Estimates, from a fitted model

# ML-estimated static dielectric constant; ML-estimated bulk modulus [GPa]
cadmium hafnate | 19.2 168
SiV$_{4}$O$_{8}$ | 12.4 187
NdSi2AsFeO5 | 11.4 103
Ag$_{2}$HfSb$_{3}$Cl$_{21}$ | 5.7 12.3
Pb$_{0.53}$Zn$_{0.47}$F$_{2}$ | 22.8 67
EuSeF | 13.0 76
Cs3CrBi2Sb2O10 | 12.3 41.0
Sr$_{5}$Ta$_{3.48}$Nb$_{0.52}$O$_{15}$ | 33.8 128
aluminum monoselenide | 8.4 30.1
SbS | 61 26.8
VSmS$_{4}$ | 13.0 57
Sr$_{0.0862}$Ba$_{1.6378}$H$_{2.447}$Cl | 10.1 31.2
La$_{3}$NdSr$_{4}$O$_{10}$ | 25.3 99
Zn$_{0.2}$Ba$_{1.8}$TbNbCe$_{0.018}$O$_{6.036}$ | 36.3 143
Co0.94Mg0.06O (P63mc) | 13.3 163
Mg$_{2}$Tm$_{2}$GeO$_{7}$ | 12.1 157
YNbTiO6 | 25.2 151
B$_{2}$TeBr$_{2}$O$_{11}$ | 6.7 24.1
Mg0.2Pb0.8RuO3 | 37.0 158
Ba$_{2}$AlNbCe$_{0.018}$Fe$_{1.812}$O$_{4.228}$ | 18.1 123
Ba$_{2}$Y$_{0.97}$Lu$_{0.03}$NbCe$_{0.018}$O$_{6.036}$ | 42.7 145
Gd6Re3PbBrO20 | 18.5 113
In$_{1.8}$Sn$_{0.2}$O$_{3.057}$ | 14.7 175
H$_{2}$MoO$_{4}$ (Pnma) | 8.0 28.3
WNi$_{3}$Cu$_{2}$In$_{4}$O$_{14}$ | 16.7 172
SrSiPO$_{6}$ | 8.2 115
Mn$_{4}$GdO$_{7}$ | 18.1 164
HgGaGeO$_{5}$H | 10.4 96
BaVGe$_{3}$O$_{9}$ | 9.9 94
Ni$_{4}$B$_{6}$O$_{13}$ (I$\bar{4}$3m) | 6.4 203
FeBMoO$_{6}$ | 10.0 61
Bi$_{2}$NCl$_{3}$ | 32.8 33.4